Estimates for ideal, clean interfaces

Calculations on I4/mmm MoSi2(101) on P21/c Ba2TiO4(010) with ML-estimated r²SCAN+rVV10 (remark: this method failed a lab check: work of separation) yield a work of separation of 1.1 J/m².
With ML-estimated r²SCAN+rVV10, we obtain for cubic beryllium telluride (110) on a cubic rubidium hexachloroplumbate (110) substrate a work of separation of 0.7 J/m².
With ML-estimated r²SCAN+rVV10, we obtain for cubic strontium titanate (100) on a cubic K$_2$Pt (111) substrate a work of separation of 0.7 J/m².
With ML-estimated r²SCAN+rVV10, we obtain for a film of zinc (0001) on magnesium fluoride (100) (remark: this method failed a lab check: a work of adhesion's change between two substrates) a work of separation of 0.2 J/m².
Calculations on cubic aluminum (111) on a hexagonal titanium silicon carbide (0001) substrate with ML-estimated r²SCAN+rVV10 yield a work of separation of 3.7 J/m².
Calculations on orthorhombic AuSn$_4$ (001) on a cubic rhodium (110) substrate with ML-estimated r²SCAN+rVV10 yield a work of separation of 3.5 J/m².
With ML-estimated r²SCAN+rVV10, we obtain for cubic barium fluoride (110) on a cubic copper(I) chloride (110) substrate a work of separation of 0.2 J/m².
With ML-estimated r²SCAN+rVV10, we obtain for Cmcm Nb2B3(010) on Fd-3m Si(110) (remark: this method failed a lab check: work of separation) a work of separation of 3.8 J/m².